Estimated by a model fitted to DFT

[ML-predicted r2SCAN+rVV10] I4/m Ti5Te4(100) on R-3m RbLuO2(10-14) (remark: this method failed a lab check: work of separation): work of separation W_sep = 0.27 J/m^2
[ML-predicted r2SCAN+rVV10] F-43m VFeSb(110) on Pna21 BiInO3(010): work of separation W_sep = 2.58 J/m^2